Machine-learning estimates, not calculations

We ran ML-HSE06 on the complex formed by an aluminum-for-silicon substitution and an iron-for-silicon substitution in alpha-quartz silicon(IV) oxide (remark: shallow levels aren't counted) and found that its transition level above valence band (0/-1) is 2.04 eV.

We ran estimated HSE06 on the complex formed by antisite aluminum on the oxygen sublattice and the nickel interstitial in α-aluminum(III) oxide (space group R-3c, #167) (remark: shallow levels aren't counted) and found that its transition level above valence band (+5/+4) is 2.06 eV.

We ran ML-predicted HSE06 on Ge on Zr's site next to a vacancy of Si in ZrSiO4 (space group I41/amd) (remark: shallow levels aren't counted) and found that its transition level above valence band (-1/-4) is 2.96 eV.

We ran surrogate HSE06 on the complex formed by a vacancy on the aluminum sublattice and the chlorine interstitial in wurtzite aluminium nitride (space group P6₃mc, #186) (remark: shallow levels aren't counted) and found that its transition level above valence band (-1/-2) is 2.57 eV.

When the complex formed by a chlorine-for-nitrogen substitution and the sodium interstitial in h-boron nitride (space group P6₃/mmc, #194) is calculated with surrogate HSE06 (remark: shallow levels aren't counted), the transition level above valence band (+1/-1) is 4.49 eV.

We ran ML-HSE06 on the complex formed by an iodine-for-carbon substitution and a palladium-for-carbon substitution in 3C-carborundum (remark: shallow levels aren't counted) and found that its transition level above valence band (+4/+3) is 0.04 eV.

When the complex formed by a lithium-for-silicon substitution and the chromium interstitial in beta-trisilicon tetranitride is calculated with estimated HSE06 (remark: shallow levels aren't counted), the transition level above valence band (+3/+2) is 0.15 eV.

When the complex formed by the iron interstitial and the sodium interstitial in c-elemental silicon is calculated with ML-estimated HSE06 (remark: shallow levels aren't counted), the transition level above valence band (+2/+1) is 0.33 eV.